Properties predicted by machine learning

## ZnMoSi2As4Cl2 (Pc)
ML-HSE06 results
estimated band gap: 1.4 eV

## Zn2Si2AsSb3 (C2)
ML-HSE06 with spin-orbit coupling results
estimated band gap: 0.9 eV

## Li8Al2CdTe2O14 (P-1)
ML-HSE06 results
estimated band gap: 4.7 eV

## K2Li2Pu2Te3S3 (Cmcm)
ML-HSE06 results
estimated band gap: 0.5 eV